Yb$_{3}$Si$_{5}$ (10$\bar{1}$0)/cubic HfO$_{2}$ (110), fit 2
functional: ML-r²SCAN+rVV10 with HSE06 band edges
remark: this method failed a lab check
Φ$_{Bn}$: 1.34 eV

Pt$_{3}$Te$_{4}$ (0001)/RbYS$_{2}$ (10$\bar{1}$4)
functional: ML-r²SCAN+rVV10 with HSE06 band edges
remark: this method failed a lab check
Φ$_{Bn}$: 2.23 eV

Pm-3m MgAg(111) on Cmcm YBO3(100)
functional: ML-r²SCAN+rVV10 with HSE06 band edges
remark: this method failed a lab check
Φ$_{Bn}$: 2.24 eV

Mo$_{3}$Si (110)/FeP$_{2}$ (010)
functional: ML-r²SCAN+rVV10 with HSE06 band edges
remark: this method failed a lab check
Φ$_{Bn}$: 0.36 eV

Cmcm YGe3(010) on P63/mmc BN(0001)
functional: ML-r²SCAN+rVV10 with HSE06 band edges
remark: this method failed a lab check
Φ$_{Bn}$: 1.06 eV

Zr$_{3}$Te (100)/KZnF$_{3}$ (100)
functional: ML-r²SCAN+rVV10 with HSE06 band edges
remark: this method failed a lab check
Φ$_{Bn}$: 1.30 eV

Pt (111)/GaP (110)
functional: ML-r²SCAN+rVV10 with HSE06 band edges
remark: this method failed a lab check
Φ$_{Bn}$: 1.15 eV

P-6m2 MoC(11-20) on P63/mmc MoS2(0001)
functional: ML-r²SCAN+rVV10 with HSE06 band edges
remark: this method failed a lab check
Φ$_{Bn}$: 0.49 eV

Pm-3m PrCd(100) on P4/nmm BiOI(001)
functional: ML-r²SCAN+rVV10 with HSE06 band edges
remark: this method failed a lab check; 4f levels left out
Φ$_{Bn}$: -0.57 eV

ScAl$_{3}$ (111)/BiGaO$_{3}$ (010)
functional: ML-r²SCAN+rVV10 with HSE06 band edges
remark: this method failed a lab check
Φ$_{Bn}$: 1.01 eV

Yb$_{3}$Si$_{5}$ (10$\bar{1}$0)/AlN (0001)B, fit 2
functional: ML-r²SCAN+rVV10 with HSE06 band edges
remark: this method failed a lab check
Φ$_{Bn}$: 2.58 eV

MgAu (110)/AgIn$_{5}$Se$_{8}$ (001)
functional: ML-r²SCAN+rVV10 with HSE06 band edges
remark: this method failed a lab check
Φ$_{Bn}$: -0.06 eV

Pd$_{7}$Se$_{2}$ (001)/K$_{2}$Te (110)
functional: ML-r²SCAN+rVV10 with HSE06 band edges
remark: this method failed a lab check
Φ$_{Bn}$: 1.16 eV

PrCd (110)/BiOBr (001)
functional: ML-r²SCAN+rVV10 with HSE06 band edges
remark: this method failed a lab check; 4f levels left out
Φ$_{Bn}$: -0.52 eV

Al (100)/InN (11$\bar{2}$0)
functional: ML-r²SCAN+rVV10 with HSE06 band edges
remark: this method failed a lab check
Φ$_{Bn}$: -0.86 eV

Ta (110)/PdS (001) (P4$_{2}$/mbc)
functional: ML-r²SCAN+rVV10 with HSE06 band edges
remark: this method failed a lab check
Φ$_{Bn}$: 0.12 eV

Os (0001)/MgF$_{2}$ (110)
functional: ML-r²SCAN+rVV10 with HSE06 band edges
remark: this method failed a lab check
Φ$_{Bn}$: 3.22 eV

Fm-3m Au(100) on Fm-3m Cs2TeBr6(111)
functional: ML-r²SCAN+rVV10 with HSE06 band edges
remark: this method failed a lab check
Φ$_{Bn}$: 0.54 eV

Fd-3m YIr2(100) on I4mm Pb2ZrTiO6(110) [perovskite (100)]
functional: ML-r²SCAN+rVV10 with HSE06 band edges
remark: this method failed a lab check
Φ$_{Bn}$: 0.62 eV

Ti$_{3}$Al (10$\bar{1}$0)/hexagonal GaN (0001)A
functional: ML-r²SCAN+rVV10 with HSE06 band edges
remark: this method failed a lab check
Φ$_{Bn}$: 1.11 eV

Pm-3m ErMg(110) on F-43m AgI(110)
functional: ML-r²SCAN+rVV10 with HSE06 band edges
remark: this method failed a lab check; 4f levels left out
Φ$_{Bn}$: 0.44 eV

LaNi$_{2}$ (111)/Cu$_{3}$VS$_{4}$ (110)
functional: ML-r²SCAN+rVV10 with HSE06 band edges
remark: this method failed a lab check
Φ$_{Bn}$: 0.55 eV

Pt (111)/NaInSe$_{2}$ (01$\bar{1}$2), fit 3
functional: ML-r²SCAN+rVV10 with HSE06 band edges
remark: this method failed a lab check
Φ$_{Bn}$: 0.38 eV

Pm-3m MgAg(110) on Fm-3m CaF2(111)
functional: ML-r²SCAN+rVV10 with HSE06 band edges
remark: this method failed a lab check
Φ$_{Bn}$: 2.44 eV

Ta (110)/AlN (0001)A, fit 2
functional: ML-r²SCAN+rVV10 with HSE06 band edges
remark: this method failed a lab check
Φ$_{Bn}$: 2.63 eV

LaNi$_{2}$ (110)/HfPdSn (110)
functional: ML-r²SCAN+rVV10 with HSE06 band edges
remark: this method failed a lab check
Φ$_{Bn}$: 0.29 eV

Pd (111)/MgPSe$_{3}$ (0001)
functional: ML-r²SCAN+rVV10 with HSE06 band edges
remark: this method failed a lab check
Φ$_{Bn}$: 1.49 eV

Cu$_{2}$GeTe$_{3}$ (101)/hexagonal GaN (10$\bar{1}$0)
functional: ML-r²SCAN+rVV10 with HSE06 band edges
remark: this method failed a lab check
Φ$_{Bn}$: 1.22 eV

RuAl (100)/SnSb$_{2}$Te$_{4}$ (0001)
functional: ML-r²SCAN+rVV10 with HSE06 band edges
remark: this method failed a lab check
Φ$_{Bn}$: -0.03 eV

NdCd (100)/ZnO (11$\bar{2}$0)
functional: ML-r²SCAN+rVV10 with HSE06 band edges
remark: this method failed a lab check; 4f levels left out
Φ$_{Bn}$: -0.06 eV

ZrSi$_{2}$ (010)/Cu$_{2}$ZnSnS$_{4}$ (100)
functional: ML-r²SCAN+rVV10 with HSE06 band edges
remark: this method failed a lab check
Φ$_{Bn}$: 0.54 eV

DyH$_{2}$ (110)/Si (100)
functional: ML-r²SCAN+rVV10 with HSE06 band edges
remark: this method failed a lab check; 4f levels left out
Φ$_{Bn}$: 0.43 eV